Surrogate-model predictions

| compound | method | remark | ideal work of separation [J/m^2] |
|---|---|---|---|
| hexagonal Hf(0001) on top of hexagonal YCu₅(101̄0) | ML-estimated r2SCAN+rVV10 | - | 3.46 |
| tetragonal Pt₂Si(101) on top of tetragonal SrWO₄(112) | ML-estimated r2SCAN+rVV10 | this method failed a lab check: work of separation | 0.67 |